ML-HSE06 gives Cd2O6WZn (Fm-3m, no. 225) a predicted E_gap of 3.6 eV.
ML-HSE06 gives ordered YGa0.125Al0.875O3 (P-1, no. 2) a predicted E_gap of 7.0 eV.
ML-HSE06 predicts that ordered Hg0.5Zn0.5Te (R3m, no. 160) has a predicted E_gap of 0.8 eV.
ML-HSE06 gives F8MnPd2 (C2/c, no. 15) a predicted E_gap of 2.0 eV.
ML-HSE06 predicts that Ca2LaNbO6 (Cmc2_1, no. 36) has a predicted E_gap of 5.3 eV.
ML-HSE06 predicts that C13H12F3N5 (P-1, no. 2) has a predicted E_gap of 4.2 eV.
ML-G0W0 with spin-orbit coupling predicts that Ag2HgSiSe2S2 (Pmn21) has a predicted E_gap of 1.3 eV.
ML-HSE06 gives Cs8F4K3 (C2/m, no. 12) a predicted E_gap of 0.0 eV.
ML-HSE06 gives Ag3IrOs8 (R-3m, no. 166) a predicted E_gap of 0.0 eV.
ML-DD-RSH-CAM with spin-orbit coupling predicts that Er3La3O12Y2 (C2/m, no. 12) (remark: 4f levels left out) has a predicted E_gap of 6.7 eV.
ML-HSE06 gives F8NSb (P2_1/m, no. 11) a predicted E_gap of 6.3 eV.
ML-HSE06 predicts that NiTe4P4 (Pm) has a predicted E_gap of 0.0 eV.
ML-DD-r2SCANH with spin-orbit coupling gives O6SSr2Zn (I4/m, no. 87) a predicted E_gap of 5.8 eV.
ML-DD-r2SCANH with spin-orbit coupling predicts that Al2CdO6Ti (R-3, no. 148) has a predicted E_gap of 6.0 eV.
ML-HSE06 gives Cs3H6Lu (P2_1/c, no. 14) a predicted E_gap of 3.9 eV.
ML-HSE06 predicts that BeO96Sr5Ta36 (Pm, no. 6) has a predicted E_gap of 4.4 eV.